Er3MoN3 [P4/nmm], (111) surface plane / ML-r²SCAN / work function Φ: 2.8 eV
Hf2ZrP [Cmcm], (011) surface plane / ML-r²SCAN / work function Φ: 3.8 eV
Am5Zn5O16 [P1], (1-10) surface plane / ML-r²SCAN / γ_surf: 0.9 J/m^2
LaMg2Ga9Te16 [P-3m1] / ML-r2SCAN+rVV10 (remark: without LO-TO splitting) / ω_max(Γ): 273 cm⁻¹
MnZnW3S8 [P63/m] / ML-r2SCAN+U / formation enthalpy: -0.8 eV atom⁻¹
Y2Zn6CoCu3 [C2] / ML-r²SCAN / electrical resistivity at 300 K: 42 uOhm cm
Na2LiRhH4 [I4/mmm] / ML-HSE / predicted energy gap: 1.0 eV
amorphous Se43Ge41S16 / an ML model of a learned potential / mass density: 4.1 g/cm³
GaPdCl4 [P-1] / ML-r2SCAN+rVV10 / effective mass (holes): 10 m_e
KBaLaSiO5 [Ima2] / ML-r²SCAN / effective mass (holes): 2.2 m_e
In0.25Ga0.75As/Ge on In0.75Al0.25P(001) / ML-HSE06+SOC (remark: this method failed a lab check) / E_v(In0.25Ga0.75As) - E_v(Ge): -0.6 eV
Pb7As2F20 [P-1] / ML-r²SCAN / high-frequency dielectric constant ε_∞: 3.1